Compound, Symmetry, Theory, Result
Ir(111)/B-type pentoxide-structured Nb2O5(111) interface, -, ML-r2SCAN+rVV10 with HSE06 band edges, electron barrier 0.91 eV
SnZr2Mg, P4/mmm, ML-r2SCAN meta-GGA, plasma frequency 4.10 eV